At the ML-r2SCAN with HSE06 band edges level, ZrIr3 on Si(111), with segregated Ge (remark: this method failed a lab check) shows an n-type SBH of 0.57 eV.